formula	symmetry	theory	remark	result
germanium oxynitride glass (N/(N+O) = 0.11)	-	ML-r2SCAN+rVV10	a learned potential made the glass	gravimetric density 3.91 g/cm3
Li<sub>14</sub>La<sub>6</sub>V<sub>6</sub>Ni<sub>3</sub>O<sub>16</sub>	P4mm	ML-r²SCAN	-	predicted E<sub>g</sub> 0.00 eV
Pd<sub>2</sub>GeGa<sub>3</sub>	P-3m1	ML-r²SCAN	-	plasma frequency ω<sub>p</sub> 6.67 eV
NaSb<sub>3</sub>O<sub>8</sub>	Ibam	ML-HSE	-	high-frequency dielectric constant 3.58